Surrogate-model predictions

* R-3m Ti8C5(01-12) on P4/nmm AcOCl(001): ML-predicted r²SCAN+rVV10 (remark: this method failed a lab check: work of separation) work per unit area to separate the interface into two free surfaces 0.54 J m⁻²
* Ba3SnO(110)/LuMg(110) stack: ML-predicted r²SCAN+rVV10 work per unit area to separate the interface into two free surfaces 0.82 J m⁻²